Hg₀.₃₇₅Zn₀.₆₂₅S₀.₉₃₇₅Se₀.₀₆₂₅/In₀.₇₅Al₀.₁₈₇₅Ga₀.₀₆₂₅P heterostructure, pseudomorphic on Al₀.₈₇₅Ga₀.₁₂₅As₀.₄₃₇₅Sb₀.₅₆₂₅(001)
functional: ML-HSE06 + spin-orbit coupling
remark: this method failed a lab check
CBO (In₀.₇₅Al₀.₁₈₇₅Ga₀.₀₆₂₅P relative to Hg₀.₃₇₅Zn₀.₆₂₅S₀.₉₃₇₅Se₀.₀₆₂₅): 0.56 eV

BaTa₆O₁₆ (Amm2, no. 38), substitutional vanadium impurity at the Ta site
functional: an ML model of the study of a defect (r²SCAN, against HSE06's band edges)
remark: further charges may be stable
defect formation energy at mid-gap under the most favorable growth conditions: 1.09 eV

ZnCd₂SeS₂ (Cmc2₁, no. 36)
functional: ML-r²SCAN+rVV10
κL (avg., isotopically pure, 300 K, r2SCAN-BTE): 5.9 W/(m K)

Pna2₁ BeSiN₂(100) contacted by Fm3̄m Cu(111)
functional: ML-r²SCAN+rVV10 with HSE06 band edges
remark: this method failed a lab check
electron Schottky barrier: 3.80 eV

Al₀.₀₆₂₅Ga₀.₉₃₇₅As₀.₀₆₂₅Sb₀.₉₃₇₅/AlAs₀.₆₂₅P₀.₃₇₅ heterostructure, pseudomorphic on In₀.₉₃₇₅Ga₀.₀₆₂₅P(110)
functional: ML-HSE06 + spin-orbit coupling
remark: this method failed a lab check
VBO (Al₀.₀₆₂₅Ga₀.₉₃₇₅As₀.₀₆₂₅Sb₀.₉₃₇₅ relative to AlAs₀.₆₂₅P₀.₃₇₅): 1.42 eV

Pnma Sb₂Se₃(100)/R3̄m GeSb₂Te₄(0001)
functional: ML-r²SCAN+rVV10 with HSE06 band edges
VBO (Sb₂Se₃ relative to GeSb₂Te₄): -0.78 eV

ordered LiGdTi₀.₅Hf₀.₅O₄ (Pmc2₁, no. 26)
functional: ML-DFT (r2SCAN)
formation energy from the elements: -3.36 eV atom⁻¹

Co4H4O2Br2 (P-1), neutral H vacancy, H-rich
functional: ML-r²SCAN+rVV10
defect formation energy: 1.16 eV